Properties predicted by machine learning (not simulated directly):

Ga4Mn3CaO12 (Im-3) / ML-DFT (r2SCAN) / atomization energy per atom: 5.00 eV atom⁻¹
Sc2Pt2Ga3P (Cm) / ML-DFT (r2SCAN) / atomization energy per atom: 4.93 eV atom⁻¹
Ir4P9 (I4/m) / ML-DFT (r2SCAN) / atomization energy per atom: 5.21 eV atom⁻¹
C10H6FeN4NiS4 (P42/mmc) / ML-r2SCAN+rVV10 / atomization energy per atom: 5.05 eV atom⁻¹
Mo5Re2Al3C8 (P-3) / ML-DFT (r2SCAN) / atomization energy per atom: 6.53 eV atom⁻¹
ZrCa2F8 (C2/m) / ML-DFT (r2SCAN) / atomization energy per atom: 5.67 eV atom⁻¹
Sc4SiTe3 (R-3m) / ML-r2SCAN+rVV10 / atomization energy per atom: 4.85 eV atom⁻¹
Si2IrPd2Ru3 (P1) / ML-DFT (r2SCAN) / atomization energy per atom: 5.77 eV atom⁻¹
Pt2SnIn4Ti5Ca (Pm) / ML-DFT (r2SCAN) / atomization energy per atom: 4.42 eV atom⁻¹
Ba2Ta2CrSe8S2 (P4/nmm) / ML-r2SCAN+rVV10 / atomization energy per atom: 4.68 eV atom⁻¹
Pt4Os10Ir4ErY (P4/mmm) / ML-DFT (r2SCAN) / atomization energy per atom: 7.18 eV atom⁻¹
AlRbGeTe4 (P21/c) / ML-r2SCAN+rVV10 / atomization energy per atom: 3.22 eV atom⁻¹
CaInCrS4 (Imma) / ML-DFT (r2SCAN) / atomization energy per atom: 4.06 eV atom⁻¹
Ni3CaN4 (P-4m2) / ML-DFT (r2SCAN) / atomization energy per atom: 4.56 eV atom⁻¹
NbTa2O6 (C2/m) / ML-r2SCAN+rVV10 / atomization energy per atom: 7.42 eV atom⁻¹
SnTi9S16 (C2/m) / ML-DFT (r2SCAN) / atomization energy per atom: 5.07 eV atom⁻¹